compound  space group  functional  resistivity–mean free path product (ρλ) [×10⁻¹⁶ Ω m²]
Ti9PtRh5W13  No. 65  ML-r2SCAN  17
UCu4Sn8  I4/mmm  ML-r2SCAN  19
YHfNb3B3C2  No. 71  ML-r2SCAN  19
Pr3Ga3Ge  Imm2  ML-r2SCAN  25
NbAl2In4Pt4  No. 71  ML-r2SCAN  17
Ga4GeAs3  No. 121  ML-r2SCAN  24
Sc4CTe2S  No. 10  ML-r2SCAN  32
Ru3Co3Si2  No. 47  ML-r2SCAN  15